Surrogate-model predictions

## β-Co(100)/cubic YPd<sub>3</sub>(111)
ML-predicted r²SCAN+rVV10 results
work of separation: 3.01 J/m2

## trigonal SiTe<sub>2</sub>(10-10)/orthorhombic Cu<sub>2</sub>SnTe<sub>3</sub>(101)
ML-predicted r²SCAN+rVV10 results
work of separation: 0.55 J/m2

## 3C-Ag(110)/tetragonal BaTiO<sub>3</sub>(100)
ML-predicted r²SCAN+rVV10 results
remark: this method failed a lab check: work of separation
work of separation: 1.15 J/m2

## Mg(0001) on Si3N4(0001) (β-silicon nitride structure)
ML-predicted r²SCAN+rVV10 results
remark: this method failed its lab check
work of separation: 1.86 J/m2

## hexagonal Ti<sub>2</sub>AlC(0001)/monoclinic Pd<sub>7</sub>Se<sub>2</sub>(001)
ML-predicted r²SCAN+rVV10 results
work of separation: 4.46 J/m2

## Pm-3m ScPt(111) on R-3m RbTmO2(10-11)
ML-predicted r²SCAN+rVV10 results
remark: this method failed a lab check: work of separation
work of separation: 1.43 J/m2

## I4/mmm Y2BiO2(001) on F-43m GaAs(100)
ML-predicted r²SCAN+rVV10 results
remark: this method failed a lab check: work of separation
work of separation: 2.08 J/m2

## hexagonal Mg(10-11)/cubic PdCu<sub>3</sub>(110)
ML-predicted r²SCAN+rVV10 results
work of separation: 2.84 J/m2

## NiAs-type RhTe(10-11)/tetragonal ZnSiAs<sub>2</sub>(110)
ML-predicted r²SCAN+rVV10 results
remark: this method failed a lab check: work of separation
work of separation: 1.6 J/m2

## P6/mmm SrAg5(0001) on Pm-3m NdB6(111)
ML-predicted r²SCAN+rVV10 results
work of separation: 1.63 J/m2

## cubic YIr<sub>2</sub>(100)/hexagonal Pt<sub>2</sub>Ge(10-10)
ML-predicted r²SCAN+rVV10 results
work of separation: 3.58 J/m2

## orthorhombic Ge<sub>2</sub>ON<sub>2</sub>(010)/hexagonal AlN(10-10)
ML-predicted r²SCAN+rVV10 results
work of separation: 3.87 J/m2

## tetragonal SnO(001)/tetragonal SrTiN<sub>2</sub>(001)
ML-predicted r²SCAN+rVV10 results
work of separation: 0.52 J/m2

## hexagonal Sc<sub>5</sub>Ge<sub>3</sub>(0001)/trigonal HfTe<sub>2</sub>(0001)
ML-predicted r²SCAN+rVV10 results
work of separation: 1.43 J/m2

## trigonal Sc<sub>2</sub>C(10-10)/cubic Nb<sub>3</sub>Pt(110)
ML-predicted r²SCAN+rVV10 results
work of separation: 3.5 J/m2

## tetragonal MoSi<sub>2</sub>(101)/tetragonal Ta<sub>2</sub>Si(112)
ML-predicted r²SCAN+rVV10 results
work of separation: 4.11 J/m2

## WC-type ZrTe(10-10)/cubic RuAl(110)
ML-predicted r²SCAN+rVV10 results
work of separation: 1.64 J/m2

## cubic ZrO<sub>2</sub>(111)/tetragonal Bi<sub>2</sub>O<sub>2</sub>Se(112)
ML-predicted r²SCAN+rVV10 results
work of separation: 0.51 J/m2

## rhombohedral BaSiF<sub>6</sub>(11-20)/rhombohedral TlBiS<sub>2</sub>(0001)
ML-predicted r²SCAN+rVV10 results
work of separation: 0.22 J/m2

## tetragonal CoSn<sub>2</sub>(110)/tetragonal Mo<sub>2</sub>N(100)
ML-predicted r²SCAN+rVV10 results
work of separation: 2.4 J/m2

## hexagonal Mo<sub>2</sub>GaC(10-10)/tetragonal NbPd<sub>3</sub>(112)
ML-predicted r²SCAN+rVV10 results
work of separation: 2.54 J/m2

## hexagonal close-packed Lu(0001)/cubic InP(110)
ML-predicted r²SCAN+rVV10 results
remark: this method failed a lab check: work of separation
work of separation: 2.44 J/m2

## orthorhombic RuB<sub>2</sub>(001)/Cu3Au-type HfIr<sub>3</sub>(111)
ML-predicted r²SCAN+rVV10 results
work of separation: 4.52 J/m2

## tetragonal SnF<sub>4</sub>(001)/tetragonal AgGaS<sub>2</sub>(101)
ML-predicted r²SCAN+rVV10 results
work of separation: 0.25 J/m2